Machine-learning estimates, not calculations

We ran ML-predicted r²SCAN+rVV10 on a tetragonal ZrS(001)/α-MoB(001) junction and found that its interface separation energy is 2.08 J/m^2.

When a trigonal La2O3(01-11)/chalcopyrite CaGeN2(110) junction is calculated with ML-predicted r²SCAN+rVV10, the interface separation energy is 1.38 J/m^2.

We ran ML-predicted r²SCAN+rVV10 on I41/a SrZnF4(101) on P-3m1 Ag2BaS2(10-11) and found that its interface separation energy is 0.8 J/m^2.

We ran ML-predicted r²SCAN+rVV10 on a hexagonal CuS(0001)/C40 NbGe2(10-10) junction and found that its interface separation energy is 2.12 J/m^2.

When a monoclinic MoO2(010)/delafossite PtCoO2(0001) junction is calculated with ML-predicted r²SCAN+rVV10, the interface separation energy is 3.69 J/m^2.

When a bcc Li(100)/fcc Al(111) junction is calculated with ML-predicted r²SCAN+rVV10, the interface separation energy is 1.29 J/m^2.

When an orthorhombic PtSi(100)/zircon-type TbVO4(110) junction is calculated with ML-predicted r²SCAN+rVV10 (remark: this method failed a lab check: work of separation), the interface separation energy is 1.37 J/m^2.

We ran ML-predicted r²SCAN+rVV10 on Fd-3m YPt2(111) on Fm-3m Rh(100) and found that its interface separation energy is 4.58 J/m^2.

We ran ML-predicted r²SCAN+rVV10 on a cubic La(111)/orthorhombic Sr2Si(010) junction (remark: this method failed a lab check: work of separation) and found that its interface separation energy is 1.39 J/m^2.

When Li(110) deposited on rutile-structured SiO2(100) is calculated with ML-predicted r²SCAN+rVV10 (remark: this method failed a lab check: a work of adhesion's change between two substrates), the work of interfacial separation per unit area is 1.06 J/m^2.

When a tetragonal CoPt(101)/rhombohedral BaGeF6(11-20) junction is calculated with ML-predicted r²SCAN+rVV10 (remark: this method failed a lab check: work of separation), the interface separation energy is 0.37 J/m^2.

When a tetragonal HfSiS(001)/cubic CuI(110) junction is calculated with ML-predicted r²SCAN+rVV10 (remark: this method failed a lab check: work of separation), the interface separation energy is 0.25 J/m^2.

When a fcc Au(100)/tetragonal Pb2ZrTiO6(110) [perovskite (100)] junction is calculated with ML-predicted r²SCAN+rVV10 (remark: this method failed a lab check: work of separation), the interface separation energy is 1.03 J/m^2.

When a cubic RuAl(111)/cubic YB6(111) junction is calculated with ML-predicted r²SCAN+rVV10, the interface separation energy is 3.65 J/m^2.

We ran ML-predicted r²SCAN+rVV10 on a hexagonal VP(10-10)/hexagonal Mg(10-10) junction and found that its interface separation energy is 1.67 J/m^2.

We ran ML-predicted r²SCAN+rVV10 on Im-3m Nb(110) on Fm-3m Co2MnSn(110) and found that its interface separation energy is 4.18 J/m^2.

We ran ML-predicted r²SCAN+rVV10 on P4/mmm TiAl(101) on Pm-3m TmAu(111) and found that its interface separation energy is 2.69 J/m^2.

We ran ML-predicted r²SCAN+rVV10 on a tetragonal Ti5Si4(101)/tetragonal Nb3Si2(100) junction and found that its interface separation energy is 4.08 J/m^2.

We ran ML-predicted r²SCAN+rVV10 on a cubic KMgF3(110)/cubic SrTiO3(100) junction and found that its interface separation energy is 0.96 J/m^2.

We ran ML-predicted r²SCAN+rVV10 on an antiperovskite K3OI(100)/triclinic HfZrO4(001) [baddeleyite (001)] junction and found that its interface separation energy is 2.07 J/m^2.

We ran ML-predicted r²SCAN+rVV10 on V(110) on BaSO4(100) (baryte structure) (remark: this method failed a lab check: a work of adhesion's change between two substrates) and found that its work of interfacial separation per unit area is 0.97 J/m^2.

We ran ML-predicted r²SCAN+rVV10 on NiAl(110) deposited on Si-ended La2SiO5(010) (remark: this method failed a lab check: a work of adhesion's change between two substrates) and found that its work of interfacial separation per unit area is 1.01 J/m^2.

We ran ML-predicted r²SCAN+rVV10 on a C15 ZrW2(111)/rhombohedral Bi(0001) junction and found that its interface separation energy is 2.38 J/m^2.

When I4/mmm TiH2(112) on Fm-3m LiBr(110) is calculated with ML-predicted r²SCAN+rVV10 (remark: this method failed a lab check: work of separation), the interface separation energy is 0.64 J/m^2.

We ran ML-predicted r²SCAN+rVV10 on a hcp Os(10-11)/L10 MnPt(101) junction and found that its interface separation energy is 4.83 J/m^2.

When Tl(0001) on Mo2N(100) (anti-anatase structure) is calculated with ML-predicted r²SCAN+rVV10 (remark: this method has passed no lab check, and failed one on pairs that react), the work of interfacial separation per unit area is 1.63 J/m^2.

When I4/mcm Nb5Ge3(110) on R-3m Sr3P2O8(01-12) is calculated with ML-predicted r²SCAN+rVV10 (remark: this method failed a lab check: work of separation), the interface separation energy is 1.56 J/m^2.

We ran ML-predicted r²SCAN+rVV10 on Sr(111) deposited on N-ended Ta2N(0001) (remark: this method has passed no lab check, and failed one on pairs that react) and found that its work of interfacial separation per unit area is 2.33 J/m^2.

When a hexagonal ZrB2(10-11)/tetragonal TiAlN2(001) [rock salt (100)] junction is calculated with ML-predicted r²SCAN+rVV10, the interface separation energy is 2.93 J/m^2.

When an orthorhombic SrNbO3(100)/hexagonal Mg(0001) junction is calculated with ML-predicted r²SCAN+rVV10, the interface separation energy is 1.09 J/m^2.

We ran ML-predicted r²SCAN+rVV10 on Ni(001) on Li2O(110) (antifluorite structure) (remark: this method failed a lab check: a work of adhesion's change between two substrates) and found that its work of interfacial separation per unit area is 1.42 J/m^2.

When a cubic YZn(110)/cubic CuBr(110) junction is calculated with ML-predicted r²SCAN+rVV10 (remark: this method failed a lab check: work of separation), the interface separation energy is 1.76 J/m^2.